Approximate values: calculated results with some random noise added.

The approximate r²SCAN prediction for the diffusion barrier in the (2 0 -1) plane (upper limit) of diffusion of the Zn_Al-V_Al complex in θ-Al2O3 (C2/m, #12, net charge -4) (remark: The guest and the vacancy have formal charges of one sign, so they may repel, and be kept together only by the definition) is about 2.4 eV.
As for As migration by the vacancy mechanism in AlN (P63mc, wurtzite, on N's site, paired with a vacancy of N, charge +1), the 3D migration energy E_m (upper bound) with approximate r²SCAN comes out at 5.33 eV.
The 3D migration energy E_m (upper bound) for diffusion of the Hf_Ti-V_Ti complex in anatase TiO2 (I41/amd, #141, net charge -4) (remark: The r2SCAN search in 216 sites also met a path whose top is at only about 2.3 eV), according to approximate r²SCAN, is 2.88 eV.
Method: approximate r²SCAN; property: 3D migration energy E_m (upper bound); structure: diffusion of the C_N-V_N complex in orthorhombic Si2N2O (Cmc21, #36, net charge 0); value: 7.9 eV.
Result for C migration by the interstitial mechanism in HfSiO4 (I41/amd, zircon-type, charge -2), approximate r²SCAN level, 3D migration energy E_m (upper bound): about 1.7 eV.
For the 3D migration energy E_m (upper bound) for B migration by the interstitial mechanism in ZrO2 (P42/nmc, tetragonal, charge +3) (remark: With this defect the whole of the smaller supercell can distort from the tetragonal structure, and fall in r2SCAN by 0.2 eV), the approximate r²SCAN value is 1.78 eV.
For reference, the approximate r²SCAN 3D migration energy E_m (upper bound) for diffusion of the Hf_Y-V_Y complex in rhombohedral YOF (R-3m, #166, doubly negative) is 4.9 eV.
The approximate r²SCAN data give the 3D migration energy E_m (upper bound) for O interstitial migration in hcp Co (P63/mmc, #194) as about 1.37 eV.
For N interstitial migration in polar orthorhombic HfO2 (Pca21, #29, triply negative) (remark: r2SCAN's barrier changed by -0.35 eV from the smaller supercell to the larger, so it may not be converged in the cell's size), the 3D migration energy E_m (upper bound) at the approximate r²SCAN level of theory is 1.71 eV.
With exchange and correlation described by approximate r²SCAN, the 3D migration energy E_m (upper bound) for Ni interstitial migration in rhombohedral LiTaO3 (R3c, #161, net charge 0) is about 0.75 eV.
In the case of Br interstitial migration in θ-Al2O3 (C2/m, #12, singly positive), the 3D migration energy E_m (upper bound) from approximate r²SCAN is about 3.11 eV.
